hexagonal Zn3CaS4 in No. 194 by ML-r²SCAN → isotopically pure average lattice thermal conductivity at 300 K (r2SCAN, BTE) 7.0 W m-1 K-1
Zn2SnSiAs4 in I-4 by ML-r²SCAN+rVV10 → isotopically pure average lattice thermal conductivity at 300 K (r2SCAN, BTE) 16.5 W m-1 K-1
orthorhombic Al12ScB3N16 in No. 26 by ML-r²SCAN → isotopically pure average lattice thermal conductivity at 300 K (r2SCAN, BTE) 53 W m-1 K-1
triclinic RbHSeO3 in No. 2 by ML-r²SCAN → isotopically pure average lattice thermal conductivity at 300 K (r2SCAN, BTE) 1.00 W m-1 K-1
tetragonal TaGaPtO6 in No. 102, T/K = 300 by ML-r²SCAN → isotopically pure lattice thermal conductivity 14.9 W m-1 K-1
Ba2In2O5 in Ima2 by ML-r²SCAN → isotopically pure average lattice thermal conductivity at 300 K (r2SCAN, BTE) 2.72 W m-1 K-1
tetragonal SnMg2Se4 in No. 91, T/K = 300 by ML-r²SCAN → isotopically pure lattice thermal conductivity 3.9 W m-1 K-1
monoclinic AlAgTeS in No. 9 by ML-r²SCAN+rVV10 → isotopically pure average lattice thermal conductivity at 300 K (r2SCAN, BTE) 1.02 W m-1 K-1
monoclinic PbGeS3 in No. 14, temperature: 300 by ML-r²SCAN+rVV10 → isotopically pure average lattice thermal conductivity at 300 K (r2SCAN, BTE) 0.73 W m-1 K-1
Si15O8N14 in Pc, at 300 K by ML-r²SCAN → isotopically pure lattice thermal conductivity 47 W m-1 K-1
Cs9Be2Al2Te2As5 in P-1, temperature: 300 by ML-r²SCAN+rVV10 → isotopically pure average lattice thermal conductivity at 300 K (r2SCAN, BTE) 0.34 W m-1 K-1
triclinic Cr3Zn2O8 in No. 2, T/K = 300 by ML-r²SCAN+U → isotopically pure lattice thermal conductivity 7.1 W m-1 K-1
Dy4MgZnS4O4 in Pnma by ML-r²SCAN → isotopically pure average lattice thermal conductivity at 300 K (r2SCAN, BTE) 3.6 W m-1 K-1
trigonal Sr2CdO3 in No. 164, T/K = 300 by ML-r²SCAN → isotopically pure lattice thermal conductivity 4.0 W m-1 K-1
tetragonal RuBaO4 in No. 111, T/K = 300 by ML-r²SCAN → isotopically pure lattice thermal conductivity 1.27 W m-1 K-1
cubic In2MgO4 in No. 227 by ML-r²SCAN → isotopically pure average lattice thermal conductivity at 300 K (r2SCAN, BTE) 23.9 W m-1 K-1